These calculated values have been blurred a little, so none is exact

The first-neighbour pair formed by a single Mg atom replacing Si and C at an interstitial site in 4H-SiC was studied in approximate HSE06 (remark: Mg_Si–C_i can rearrange into a lower defect), where its binding energy (positive if they attract) (Mg_Si(-1) + C_i(+1) → Mg_Si–C_i(0)) equals 3.03 eV.
Within approximate HSE06, the nearest-neighbour configuration of substitutional Lu on the Hf site and one Ta atom in place of a host Hf atom in monoclinic HfO2 is found to have a complex binding energy for total charge +1 of 0.55 eV.